Surrogate-model predictions

1. rhombohedral Ni3C(11-23) covered by hexagonal Pt2Ge(10-10): surrogate r2SCAN+rVV10 work of interfacial separation 3.62 J m⁻²
2. LiYF4(101)–Ti(0001) interface: surrogate r2SCAN+rVV10 (remark: this method failed a lab check: a work of adhesion's change between two substrates) work of separation (WoS) 1.01 J m⁻²
3. orthorhombic MoGe2(001) covered by monoclinic Ni3Sn4(100): surrogate r2SCAN+rVV10 work of interfacial separation 2.85 J m⁻²
4. cubic SrTe(100) covered by cubic Mo3Si(100): surrogate r2SCAN+rVV10 (remark: this method failed a lab check: work of separation) work of interfacial separation 1.4 J m⁻²
5. Pm-3m RuAl(100) on P4/nmm LaCuOS(101): surrogate r2SCAN+rVV10 (remark: this method failed a lab check: work of separation) work of interfacial separation 2.34 J m⁻²
6. Sc-terminated ScB2(11−21)–Pd(001) interface: surrogate r2SCAN+rVV10 (remark: this method has passed no lab check, and failed one on pairs that react) work of separation (WoS) 3.87 J m⁻²
7. cubic Si(111) covered by rhombohedral CrI3(0001): surrogate r2SCAN+rVV10 work of interfacial separation 0.7 J m⁻²
8. Pnma MgB4(100) on R-3c AlF3(10-11): surrogate r2SCAN+rVV10 work of interfacial separation 0.76 J m⁻²
9. monoclinic In2Si2O7(010) covered by tetragonal TeO2(110): surrogate r2SCAN+rVV10 work of interfacial separation 1.04 J m⁻²
10. tetragonal Hf3Si2(111) covered by hexagonal ZrTe(10-10): surrogate r2SCAN+rVV10 work of interfacial separation 1.53 J m⁻²
11. P-3m1 Sb2Te(0001) on Im-3m W(100): surrogate r2SCAN+rVV10 work of interfacial separation 2.77 J m⁻²
12. hexagonal Hf(0001) covered by rhombohedral Bi(0001): surrogate r2SCAN+rVV10 work of interfacial separation 1.53 J m⁻²
13. Fm-3m Al(100) on R-3m SrCN2(01-12): surrogate r2SCAN+rVV10 (remark: this method failed a lab check: work of separation) work of interfacial separation 0.52 J m⁻²
14. tetragonal CuAl2(101) covered by cubic TaC(100): surrogate r2SCAN+rVV10 work of interfacial separation 1.86 J m⁻²
15. cubic Bi4Ge3O12(110) covered by tetragonal Zr5Te4(100): surrogate r2SCAN+rVV10 (remark: this method failed a lab check: work of separation) work of interfacial separation 1.04 J m⁻²
16. rhombohedral GeTe(11-20) covered by TaN(10-10) (P-6m2): surrogate r2SCAN+rVV10 (remark: this method failed a lab check: work of separation) work of interfacial separation 0.7 J m⁻²
17. triclinic Mg2V2O7(001) covered by tetragonal MgH2(100): surrogate r2SCAN+rVV10 work of interfacial separation 0.84 J m⁻²
18. Pm-3m TiIr3(110) on Cmcm HfGe2(010): surrogate r2SCAN+rVV10 work of interfacial separation 5.16 J m⁻²
19. tetragonal Sm2O2Te(101) covered by cubic Si(111): surrogate r2SCAN+rVV10 work of interfacial separation 1.38 J m⁻²
20. rhombohedral MgB9N(0001) covered by trigonal Hf2N2S(0001): surrogate r2SCAN+rVV10 work of interfacial separation 1.67 J m⁻²
21. Im-3m Na(100) on I41md TaP(001): surrogate r2SCAN+rVV10 work of interfacial separation 1.41 J m⁻²
22. hexagonal MoS2(0001) covered by cubic LaMg3(111): surrogate r2SCAN+rVV10 (remark: this method failed a lab check: work of separation) work of interfacial separation 1.19 J m⁻²
23. cubic ThTe(110) covered by cubic HoMg(100): surrogate r2SCAN+rVV10 work of interfacial separation 1.79 J m⁻²
24. CuAu(101) on TaB(101) (CrB structure): surrogate r2SCAN+rVV10 (remark: this method has passed no lab check, and failed one on pairs that react) work of separation (WoS) 3.22 J m⁻²
25. cubic Ge(100) covered by tetragonal Zr3Si(100): surrogate r2SCAN+rVV10 (remark: this method failed a lab check: work of separation) work of interfacial separation 3.15 J m⁻²
26. cubic PrCd(111) covered by cubic Al(100): surrogate r2SCAN+rVV10 work of interfacial separation 1.85 J m⁻²
27. P63/mmc NbSe2(0001) on Pm-3m TiRe(110): surrogate r2SCAN+rVV10 work of interfacial separation 2.73 J m⁻²
28. ZnTiO3(0001)–Rh(111) interface: surrogate r2SCAN+rVV10 (remark: this method failed a lab check: a work of adhesion's change between two substrates) work of separation (WoS) 1.39 J m⁻²
29. hexagonal La(0001) covered by hexagonal Ti(0001): surrogate r2SCAN+rVV10 work of interfacial separation 2.81 J m⁻²
30. tetragonal LiOH(001) covered by orthorhombic Ni2Ge(001): surrogate r2SCAN+rVV10 (remark: this method failed a lab check: work of separation) work of interfacial separation 0.56 J m⁻²
31. P63/mmc Pt2B(10-10) on R-3 MnTiO3(01-12): surrogate r2SCAN+rVV10 (remark: this method failed a lab check: work of separation) work of interfacial separation 1.82 J m⁻²
32. orthorhombic SrNbO3(010) covered by cubic RuAl(110): surrogate r2SCAN+rVV10 work of interfacial separation 3.14 J m⁻²